Formula  Symmetry  Functional  Interband ε2 (1.5 eV)
NaPb$_{31}$Se$_{32}$  Pm$\bar{3}$m  ML-r2SCAN+rVV10  4.15
CaMgIr$_4$  F$\bar{4}$3m  ML-r2SCAN meta-GGA  47.6
Cu$_3$O$_4$  P2$_1$/c  ML-r2SCAN meta-GGA  12.9
Ba2Au2Bi3  C2/m  ML-r2SCAN+rVV10  23.6
Ta$_2$NiAs  P2$_1$/m  ML-r2SCAN meta-GGA  24.3
Au$_6$Mg$_5$Sn  P2/m  ML-r2SCAN meta-GGA  33.8
ScF$_2$Ru$_3$  P$\bar{3}$m1  ML-r2SCAN meta-GGA  19.5
V$_4$Cr$_3$Co  Pmmm  ML-r2SCAN meta-GGA  25.7